Crystal	Symmetry	Theory	Remark	Result
olivine-structured Mg2SiO4(100) covered by CuAu(101)	-	ML-r2SCAN+rVV10 with HSE06 band edges	-	electron barrier 3.82 eV
ErGa2–Ga2AsP(110) interface	-	ML-r2SCAN with HSE06 band edges	this method failed a lab check; 4f levels left out	electron barrier 0.96 eV
Au3Ca electrode on amorphous HfO2, with 2 O/nm² at the interface	-	ML-r²SCAN	a learned potential made the glass	unrelaxed work of separation 2.57 J/m²
Hf5Si3–AlN(10-10) interface	-	ML-r2SCAN with HSE06 band edges	this method failed a lab check	electron barrier 2.38 eV
Ba2AuInS5	Cmc2_1, no. 36	ML-r²SCAN	-	mean lattice thermal conductivity with one isotope of each element at 300 K by the Boltzmann equation in r2SCAN 1.21 W/(m K)
amorphous SiO2/HfO2 with an oxide layer of 75% P and 25% La	-	ML-r²SCAN	a learned potential made the glass; this method failed a lab check; the HfO2 is largely crystalline	threshold shift -0.541 V
CuAl2-structured Ta2Si(112) covered by Cu(001)	-	ML-r2SCAN+rVV10	this method failed a lab check	work of separation 3.68 J/m²
BaCaZnIn	F-43m, no. 216	ML-r²SCAN	-	plasma frequency 4.46 eV